Estimates only: a machine-learned model predicted what each named method would give, and no value below is a calculation or measurement. Some random noise has been added.

Within surrogate r2SCAN, the segregation energy (final minus initial energy as the dopant leaves the semiconductor interior for the best interface site) for an extra Cr atom between lattice sites at the junction of Al (fcc) and SiGe(110) (remark: an idealized interface) comes to -2.75 eV.
The table lists the surrogate r2SCAN segregation energy (final minus initial energy as the dopant leaves the semiconductor interior for the best interface site) for a single F interstitial placed at the GdSi (FeB type)-on-Ge(001) interface (remark: an idealized interface) as about -4.1 eV.
Entry for Bi on a host lattice site sitting between the YIr film and the Si(001) surface (remark: an idealized interface): surrogate r2SCAN segregation energy (minimum dopant energy over interface sites minus its energy within the semiconductor) = -1.2 eV.
This section concerns an extra H atom between lattice sites at the interface that SiGe(110) forms with TiPt8 (relaxed from COD 1522696) (remark: an idealized interface), whose dopant segregation energy in surrogate r2SCAN is about -1.2 eV.
The value we adopt for the surrogate r2SCAN segregation energy (minimum dopant energy over interface sites minus its energy within the semiconductor) of interstitial Au at the Si(111) face beneath a layer of Au3Zn (remark: an idealized interface) is about -2.3 eV.
For Sb on the Si sublattice at the interface between Ca and Si(110) (remark: an idealized interface), the dopant segregation energy (best interface site relative to the semiconductor interior, negative if the interface is preferred) expected from surrogate r2SCAN is -1.7 eV.
The dopant segregation energy (positive if the dopant prefers the semiconductor interior to every interface site) for an interface between CaAl2 and Si(111) containing Sb on a host lattice site (remark: an idealized interface), according to surrogate r2SCAN, is -1.1 eV.
Using surrogate r2SCAN, we find that the interfacial dopant segregation energy for C occupying one Si site in the interfacial region of Pt3In (relaxed from COD 9009698)/Si(001) (remark: an idealized interface) is -0.87 eV.
Evaluating the segregation energy (dopant energy at the best interface site minus that inside the semiconductor) for a single W interstitial at an interface site in the Sc (hcp)/SiGe(110) stack (remark: an idealized interface) with surrogate r2SCAN gives -1.8 eV.
We report the surrogate r2SCAN minimum segregation energy (interface minus semiconductor interior, at the most favourable site) for interstitial Ta at the interface between Fe and Ge(110) (remark: an idealized interface) as about -3.71 eV.
The surrogate r2SCAN prediction for the segregation energy per dopant atom of V3Ir on Ge(001) with an interstitial Pt atom at the interface (remark: an idealized interface) is -2.7 eV.
Q: What is the surrogate r2SCAN segregation energy per dopant atom for the amorphous Ta0.7Ga0.3O2.2/Si(001) heterointerface hosting substitutional Zn (remark: an idealized interface; a learned potential made the glass)? A: about 0.3 eV.
Question: For a single Al interstitial at an interface site in the W5Si3 (W5Si3 type)/Si(111) stack (remark: an idealized interface), what is the interfacial segregation energy (energy at the preferred interface site, taking the semiconductor interior as zero) in surrogate r2SCAN? Answer: -2.4 eV.
Using surrogate r2SCAN, we find that the interfacial dopant segregation energy for an interface between PtSn4 and Si(110) containing Nb at an interstitial site (remark: an idealized interface) is -1.3 eV.
Estimated segregation energy for a single N interstitial at the boundary between SiGe(001) and a film of Pt3Si (cementite type) (remark: an idealized interface) (surrogate r2SCAN): about -2.28 eV.
If you need the bulk-to-interface transfer energy (dopant energy at the best interface site minus that in the semiconductor) for one N atom in an interstitial position at the V/Si(110) interface (remark: an idealized interface), surrogate r2SCAN gives -2.5 eV.
Surrogate r2SCAN predicts the segregation energy (final minus initial energy as the dopant leaves the semiconductor interior for the best interface site) for the W interstitial placed at the Ni2Ge (Co2Si type)-on-Si(110) interface (remark: an idealized interface) to be -2.6 eV.
